Surrogate-model predictions

ML-r2SCAN+rVV10 run on cubic YbHg(100)/tetragonal ZnCN2(110) interface (remark: this method failed a lab check: work of separation) finished: work of separation = 1.4 J/m²
ML-r2SCAN+rVV10 run on cubic SrO(100)/tetragonal HgCdTe2(100) [zincblende (110)] interface finished: work of separation = 0.4 J/m²
ML-r2SCAN+rVV10 run on Pnma NaMgF3(101) on Cmc21 Ge2ON2(110) finished: work of separation = 1.3 J/m²
ML-r2SCAN+rVV10 run on K(110) in contact with NbN(110) (rock salt structure) (remark: this method has passed no lab check, and failed one on pairs that react) finished: work of separation = 1.2 J/m²
ML-r2SCAN+rVV10 run on Fm-3m InTe(111) on P-3m1 SrZn2As2(0001) (remark: this method failed a lab check: work of separation) finished: work of separation = 0.8 J/m²
ML-r2SCAN+rVV10 run on Cmcm ZrSi(010) on R-3m Ti5Al2C3(0001) finished: work of separation = 4.3 J/m²
ML-r2SCAN+rVV10 run on P-62m TaN(10-11) on Fm-3m LiBr(110) (remark: this method failed a lab check: work of separation) finished: work of separation = 1.1 J/m²
ML-r2SCAN+rVV10 run on P4/mmm CuAu(001) on Pmmn Cu3Al(021) finished: work of separation = 3.1 J/m²
ML-r2SCAN+rVV10 run on cubic LaMg(111)/CsCl-type TbZn(111) interface finished: work of separation = 2.1 J/m²
ML-r2SCAN+rVV10 run on P-6m2 WC(10-11) on Fm-3m Ni(100) finished: work of separation = 4.6 J/m²
ML-r2SCAN+rVV10 run on tetragonal Ni3P(100)/cubic ZrRh3(100) interface finished: work of separation = 4 J/m²
ML-r2SCAN+rVV10 run on orthorhombic Bi2S3(100)/hexagonal Si3N4(10-10) interface finished: work of separation = 0.9 J/m²
ML-r2SCAN+rVV10 run on hexagonal Pt2B(10-10)/cubic SrHg(100) interface finished: work of separation = 2.6 J/m²
ML-r2SCAN+rVV10 run on fcc Cu(100)/cubic TbNiSb(110) interface (remark: this method failed a lab check: work of separation) finished: work of separation = 2.4 J/m²
ML-r2SCAN+rVV10 run on bcc W(110)/cubic TaC(100) interface finished: work of separation = 3.9 J/m²
ML-r2SCAN+rVV10 run on TiN(001) in contact with YVO4(100) (zircon structure) (remark: this method failed a lab check: a work of adhesion's change between two substrates) finished: work of separation = 1.2 J/m²
ML-r2SCAN+rVV10 run on TaN(10-10) [P-62m]/monoclinic HfTe3(001) interface finished: work of separation = 1.9 J/m²
ML-r2SCAN+rVV10 run on bcc Nb(110)/MAX-phase Ti2GaN(10-10) interface finished: work of separation = 2.3 J/m²
ML-r2SCAN+rVV10 run on Pnnm PtGe2(101) on P213 CoSi(110) finished: work of separation = 2.3 J/m²
ML-r2SCAN+rVV10 run on Cu(001) in contact with Al-terminated Ti2AlC(0001) (211 MAX structure) (remark: this method has passed no lab check, and failed one on pairs that react) finished: work of separation = 3.4 J/m²
ML-r2SCAN+rVV10 run on C15 ScNi2(111)/hexagonal Nb4AlC3(0001) interface finished: work of separation = 4.6 J/m²
ML-r2SCAN+rVV10 run on Sc(0001) in contact with TaB(111) (CrB structure) (remark: this method has passed no lab check, and failed one on pairs that react) finished: work of separation = 4.1 J/m²
ML-r2SCAN+rVV10 run on Fd-3m Bi2Ir2O7(111) on P63/mmc Os(0001) finished: work of separation = 3.2 J/m²
ML-r2SCAN+rVV10 run on L10 MnPt(001)/cubic Ir(100) interface finished: work of separation = 5.5 J/m²